Approximate values from a learned model (not calculations)

rhombohedral Rb3Bi3ZrS8 (space group R-3m) by ML-r2SCAN+rVV10 shifted to the HSE06 gap → index of refraction at 589 nm for light polarized perpendicular to the c-axis 3.12
orthorhombic RhCu (space group Pmmn) by ML-r²SCAN → ε2^inter(1 eV) 69
Ti2NiSnAs2O10 (space group Pmc21), at 300 K by ML-r2SCAN+U → phonon thermal diffusivity Dph 0.99 mm²/s
rhombohedral KHoO2 (space group R-3m) by ML-r2SCAN+rVV10 shifted to the HSE06 gap → 589 nm refractive index 1.84